Output of a DFT surrogate for possibly hypothetical materials (not calculations):

IrTe2–CdS(0001) interface; ML-DFT-r2SCAN; interface energy E_int: 0.65 J m⁻²
Rh2Sb–H-terminated diamond(110) interface; ML-DFT-r2SCAN; interface energy E_int: 0.13 J m⁻²
NiP–4H-SiC(000-1) interface; ML-DFT-r2SCAN; interface energy E_int: 1.57 J m⁻²
PdCoO2–AlGaN2(0001) interface; ML-DFT-r2SCAN; interface energy E_int: -2.40 J m⁻²
VPd2–Si(100) interface; ML-DFT-r2SCAN; interface energy E_int: -0.71 J m⁻²
CrP2–Si(111) interface; ML-DFT-r2SCAN; interface energy E_int: 1.25 J m⁻²
Ni on Si(001); ML-DFT-r2SCAN; interface energy E_int: -1.27 J m⁻²
Hf5Sn3 on diamond(111); ML-DFT-r2SCAN; interface energy E_int: 2.79 J m⁻²
VIr on H-terminated diamond(001); ML-DFT-r2SCAN; interface energy E_int: 2.97 J m⁻²
Ti2AlN–GaN(10-10) interface; ML-DFT-r2SCAN; interface energy E_int: -1.51 J m⁻²
LaSi2–CdS(0001) interface; ML-DFT-r2SCAN; interface energy E_int: -1.54 J m⁻²
Ta2Ni on CdS(0001); ML-DFT-r2SCAN; interface energy E_int: 0.15 J m⁻²